Estimated by a model fitted to DFT

α-V3S(110)/α-Ta(110) junction; ML-estimated r2SCAN+rVV10; work of separation (WoS) 4.08 J m-2
cubic TiIr3(100)/α-W(111) junction; ML-estimated r2SCAN+rVV10; work of separation (WoS) 5.61 J m-2
Tl(0001)/Al-terminated LiAlO2(101) (γ-LiAlO2 type) interface; ML-estimated r2SCAN+rVV10 (remark: this method failed a lab check: a work of adhesion's change between two substrates); interfacial cleavage energy 0.67 J m-2
Cmcm YSi(010) on R-3m Sb(01-15); ML-estimated r2SCAN+rVV10; work of separation (WoS) 1.55 J m-2
hexagonal LaZn5(0001)/cubic Na2Se(111) junction; ML-estimated r2SCAN+rVV10 (remark: this method failed a lab check: work of separation); work of separation (WoS) 0.68 J m-2
I4/mmm Pt2Si(100) on I-42d AgGaS2(101); ML-estimated r2SCAN+rVV10 (remark: this method failed a lab check: work of separation); work of separation (WoS) 1.33 J m-2
cubic Ca(111)/hexagonal Mo2GaC(0001) junction; ML-estimated r2SCAN+rVV10; work of separation (WoS) 2.48 J m-2
Pnma Co2Si(100) on C2 Ni5Ge3(110); ML-estimated r2SCAN+rVV10; work of separation (WoS) 4.29 J m-2
H-phase Ti2AlN(0001)/cubic LuPd(110) junction; ML-estimated r2SCAN+rVV10; work of separation (WoS) 3.33 J m-2
face-centered cubic Rh(111)/hexagonal SrPd5(11-21) junction; ML-estimated r2SCAN+rVV10; work of separation (WoS) 3.38 J m-2
I41md NbP(001) on Cmc21 Ca3Ti2O7(100); ML-estimated r2SCAN+rVV10 (remark: this method failed a lab check: work of separation); work of separation (WoS) 1.54 J m-2
orthorhombic Pd2B(010)/orthorhombic Sr3As4(010) junction; ML-estimated r2SCAN+rVV10 (remark: this method failed a lab check: work of separation); work of separation (WoS) 1.42 J m-2